# A fitted model's guesses for known or invented materials (not calculations)

[ML-r²SCAN+U] CeAmVAsO8 (Pm, #6), at 300 kelvin: κ_lat without phonon-isotope scattering = 2.42 W/m·K
[ML-r²SCAN+U] CaZnGeO4 (Pnma, #62), at 300 kelvin: κ_lat without phonon-isotope scattering = 4.0 W/m·K
[ML-DFT (r2SCAN)] TmLu2ScC3 (I213), temperature: 300: average lattice thermal conductivity κL at 300 K without isotope scattering (Boltzmann transport equation, r2SCAN) = 4.3 W/m·K
[ML-r²SCAN+rVV10] AcHS (P63/mmc, #194): average lattice thermal conductivity κL at 300 K without isotope scattering (Boltzmann transport equation, r2SCAN) = 10.7 W/m·K
[ML-r²SCAN+U] Rb13Fe17O32 (P1, #1), at 300 kelvin: κ_lat without phonon-isotope scattering = 0.91 W/m·K
[ML-r²SCAN+rVV10] VO(SbO4) (P4/n, #85), at 300 kelvin: κ_lat without phonon-isotope scattering = 6.9 W/m·K
[ML-DFT (r2SCAN)] LiBaSb (P63/mmc), temperature: 300: average lattice thermal conductivity κL at 300 K without isotope scattering (Boltzmann transport equation, r2SCAN) = 3.4 W/m·K
[ML-DFT (r2SCAN)] Mg3Sb2 (Ia-3), at 300 K: κ_lat without phonon-isotope scattering = 4.1 W/m·K